All values below are estimates from a machine-learned model of what the named method would give, not calculations or measurements. Some random noise has been added.

The film-substrate work of separation (including relaxation, with the impurity remaining on the surface where it is more stable) for Ru(0001)/PbO(001) (litharge structure) with 8.4 Si atoms per square nanometre between film and substrate (remark: not checked against measurements), according to estimated r2SCAN, is 0.3 J/m2.
For an overlayer of Bi(0001) on W-ended tungsten carbide-type WC(0001) with O at 2.14 monolayer coverage at the buried interface (remark: this method has passed no lab check, and failed one on pairs that react), the relaxed film-substrate work of separation expected from estimated r2SCAN+rVV10 is 0.5 J/m².
For an overlayer of Rh(001) on HfO2(-111) (baddeleyite structure) with 12.6 atoms of B per square nanometre at the buried interface (remark: not checked against measurements), the relaxed separation work expected from estimated r2SCAN is about 0.87 J/m².
Modelling the Ag(111)/ZrO2(111) (baddeleyite structure) interface with S at a coverage of 0.86 ML (remark: this method failed a lab check: a work of adhesion's change between two substrates) with estimated r2SCAN+rVV10, one finds that the film-substrate work of separation (including relaxation, with the impurity remaining on the surface where it is more stable) is 0.4 J/m2.
In this work, the relaxed work of separation for the Sb(0001)/TaN-ended ε-TaN-type TaN(11-21) junction incorporating 11.4 atoms of H per square nanometre (remark: this method has passed no lab check, and failed one on pairs that react) at the estimated r2SCAN+rVV10 level is about 0.39 J/m2.
For a system consisting of Cu(111)/Cu2O(111) (cuprite structure) with 11.8 atoms of Ti per square nanometre between film and substrate (remark: this method failed a lab check: a work of adhesion's change between two substrates), the estimated r2SCAN+rVV10 separation energy per unit area (after relaxation, impurity kept on the side that minimizes the energy) is 2.1 J/m².
[estimated r2SCAN+rVV10] The relaxed film-substrate work of separation for TiN(110) (rock salt structure) coated with Ba(110), with 8.9e14 H atoms per square centimetre at the boundary (remark: this method has passed no lab check, and failed one on pairs that react) is about 2.7 J/m2.
According to estimated r2SCAN+rVV10, the relaxed work of adhesion for Sn(100) in contact with ZnAl2O4(001) (spinel structure) across an interface containing 1.1e15 atoms/cm² of N (remark: this method failed a lab check: a work of adhesion's change between two substrates) equals about 0.55 J/m2.
Within the estimated r2SCAN+rVV10 approximation, the relaxed separation energy per unit area for Au(001) bonded to HfGeO4(001) (scheelite structure) with 3.4 S atoms per square nanometre in between (remark: this method failed a lab check: a work of adhesion's change between two substrates) takes the value 0.33 J/m².
The work of adhesion (energy per area to part the interface into relaxed surfaces, leaving the impurity where the energy is lower) for Ru(0001) in contact with TaN(11-20) (ε-TaN structure) across an interface containing 8.6 C atoms per square nanometre (remark: not checked against measurements), according to estimated r2SCAN, is about 2.2 J/m2.
For TiSi-ended Mn5Si3-type Ti5Si3(0001) covered first with 4.9e14 F atoms per square centimetre and then with TiN(001) (remark: this method has passed no lab check, and failed one on pairs that react), we find the estimated r2SCAN+rVV10 film-substrate work of separation (including relaxation, with the impurity remaining on the surface where it is more stable) to be 1.08 J/m2.
The table lists the estimated r2SCAN work of adhesion (energy per area to part the interface into relaxed surfaces, leaving the impurity where the energy is lower) for a layer of CoAl(110) on a substrate of Al-ended aluminium diboride-type AlB2(0001) with 5.9 atoms/nm² of C sandwiched between them (remark: not checked against measurements) as 2.99 J/m2.
For the Cu3Au(111)/rock salt-type SrO(001) junction incorporating 2.3 F atoms per square nanometre (remark: this method failed a lab check: a work of adhesion's change between two substrates), the separation energy per unit area (after relaxation, impurity kept on the side that minimizes the energy) expected from estimated r2SCAN+rVV10 is 1.0 J/m2.
The estimated r2SCAN number for the relaxed separation work (lower of the values for leaving the impurity on the film or on the substrate) of Ta2B(101) (CuAl2 structure) covered first with a sheet density of 1.1e15 O atoms per cm² and then with Au(001) (remark: not checked against measurements) is 0.3 J/m2.
Within the estimated r2SCAN approximation, the relaxed separation energy per unit area for a layer of In(101) on a substrate of rock salt-type LiF(110) with 3.7e14 Si atoms per square centimetre sandwiched between them (remark: not checked against measurements) takes the value 0.48 J/m².
